Machine-learning estimates, not calculations

Ca3SnO (110) [Pm-3m] grown on BaTiO3 (11-20) [R3m]
functional: surrogate r²SCAN+rVV10
W_sep: 1 J m-2

Sb2Se3 (100) [Pnma] grown on LaScO3 (100) [Pnma]
functional: surrogate r²SCAN+rVV10
W_sep: 0.6 J m-2

ScSi (010) [Cmcm] grown on CdS (110) [F-43m]
functional: surrogate r²SCAN+rVV10
remark: this method failed a lab check: work of separation
W_sep: 1.3 J m-2

Si3N4 (10-10) [P63/m] grown on Bi2O2S (021) [Pnnm]
functional: surrogate r²SCAN+rVV10
W_sep: 1.5 J m-2

CrB (010) [Cmcm] grown on CoAl (110) [Pm-3m]
functional: surrogate r²SCAN+rVV10
W_sep: 4.6 J m-2

TiAl3 (112) [I4/mmm] grown on Ta3N5 (110) [Cmcm]
functional: surrogate r²SCAN+rVV10
remark: this method failed a lab check: work of separation
W_sep: 1.8 J m-2

Li3As (10-10) [P63/mmc] grown on SrCl2 (111) [Fm-3m]
functional: surrogate r²SCAN+rVV10
W_sep: 0.3 J m-2

ZrSi2 (010) [Cmcm] grown on LaMg3 (110) [Fm-3m]
functional: surrogate r²SCAN+rVV10
W_sep: 2.5 J m-2